Machine-learning estimates (not first-principles results):

Q: What does ML-r2SCAN+rVV10 give for monolayer SnSe on NiSi2(111)?
A: The ideal work of separation (unrelaxed) is 0.98 J/m2.

Q: What does ML-r2SCAN+rVV10 give for a TaSe2 contact to monolayer MoTe2?
A: The ideal work of separation (unrelaxed) is 0.34 J/m2.

Task: estimate the ML-r2SCAN+rVV10 result for monolayer MoSi2N4 on ZrTe2.
Answer: ideal work of separation (unrelaxed) 0.28 J/m2

Task: estimate the ML-r2SCAN+rVV10 result for a TaN(110) contact to monolayer PbI2.
Answer: ideal work of separation (unrelaxed) 2.37 J/m2

Task: estimate the ML-r2SCAN+rVV10 result for a Pb(110) contact to monolayer Bi2Se3.
Answer: ideal work of separation (unrelaxed) 0.47 J/m2

Task: estimate the ML-r2SCAN+rVV10 result for a Rh(111) contact to monolayer ZrSe2.
Answer: ideal work of separation (unrelaxed) 1.57 J/m2

Q: What does ML-r2SCAN+rVV10 give for a NiTe2 contact to monolayer MoS2?
A: The ideal work of separation (unrelaxed) is 0.30 J/m2.

Q: What does ML-r2SCAN+rVV10 give for a Mg(10-10) contact to monolayer HfSe2?
A: The ideal work of separation (unrelaxed) is 0.64 J/m2.

Q: What does ML-r2SCAN+rVV10 give for a TaSe2 contact to monolayer BiOBr?
A: The ideal work of separation (unrelaxed) is 0.23 J/m2.

Task: estimate the ML-r2SCAN+rVV10 result for monolayer α-In2Se3 (tetrahedral In down) on Nb(110).
Answer: ideal work of separation (unrelaxed) 5.50 J/m2

Q: What does ML-r2SCAN+rVV10 give for a TiS2 contact to monolayer WSSe (Se side down)?
A: The ideal work of separation (unrelaxed) is 0.30 J/m2.

Task: estimate the ML-r2SCAN+rVV10 result for a Ni(110) contact to monolayer PtTe2.
Answer: ideal work of separation (unrelaxed) 2.00 J/m2

Task: estimate the ML-r2SCAN+rVV10 result for monolayer arsenene on PdBi2.
Answer: ideal work of separation (unrelaxed) 0.32 J/m2

Task: estimate the ML-r2SCAN+rVV10 result for monolayer MoSe2 on In(101).
Answer: ideal work of separation (unrelaxed) 0.44 J/m2

Task: estimate the ML-r2SCAN+rVV10 result for a Co(10-10) contact to monolayer SnO.
Answer: ideal work of separation (unrelaxed) 1.62 J/m2

Task: estimate the ML-r2SCAN+rVV10 result for a RuAl(110) contact to monolayer WS2.
Answer: ideal work of separation (unrelaxed) 1.36 J/m2